Task: estimate the ML-DD-RSH-CAM result for a Se dopant on a F site (Se_F) in Ca₅Bi₃F (I4/mcm) (remark: further charges may be stable).
Answer: transition level above valence band (0/-1) 0.00 eV

Q: What does ML-HSE06 give for N on O's site in GeSi3O8 (P3221) (remark: further charges may be stable)?
A: The transition level above valence band (0/-1) is 3.54 eV.

Task: estimate the ML-r2SCAN+rVV10 with HSE06 band edges result for O vacancy in AsO2 (Pnma) (remark: further charges may be stable).
Answer: transition level above valence band (0/-1) 3.91 eV

Task: estimate the ML-HSE06 result for a Cu dopant on a Mg site (Cu_Mg) in MgZn₂N₂ (P-3m1) (remark: further charges may be stable).
Answer: transition level above valence band (0/-1) 0.69 eV

Task: estimate the ML-r2SCAN with HSE06 band edges result for a Sb dopant on a Ge site (Sb_Ge) in ZnAl₂GeN₄ (I-42m) (remark: further charges may be stable).
Answer: transition level above valence band (0/-1) 3.85 eV

Task: estimate the ML-r2SCAN with HSE06 band edges result for a Si dopant on a N site (Si_N) in ScN (Fm-3m) (remark: further charges may be stable).
Answer: transition level above valence band (0/-1) 0.83 eV

Q: What does ML-r2SCAN with HSE06 band edges give for a Fe dopant on a Li site (Fe_Li) in LiInSn₂O₆ (C2/c) (remark: further charges may be stable)?
A: The transition level above valence band (0/-1) is 3.76 eV.

Task: estimate the ML-r2SCAN with HSE06 band edges result for an Al dopant on a Pt site (Al_Pt) in Ca₂PtO₄ (Fddd) (remark: further charges may be stable).
Answer: transition level above valence band (0/-1) 0.77 eV

Task: estimate the ML-DD-RSH-CAM result for Zn on the Se site (Zn_Se) in Ba₂ZnSe₃ (Pnma) (remark: further charges may be stable).
Answer: transition level above valence band (0/-1) 2.66 eV

Q: What does ML-DD-RSH-CAM give for interstitial H in MgAl2Ti3O10 (P-1) (remark: further charges may be stable)?
A: The transition level above valence band (0/-1) is 5.48 eV.

Q: What does ML-r2SCAN with HSE06 band edges give for Nd on K's site in KCuAl2Te4 (I-4) (remark: further charges may be stable; 4f levels left out)?
A: The transition level above valence band (0/-1) is 2.11 eV.

Q: What does ML-HSE06 give for an As dopant on a S site (As_S) in CaB₄S₇ (Pmn2₁) (remark: further charges may be stable)?
A: The transition level above valence band (0/-1) is 1.25 eV.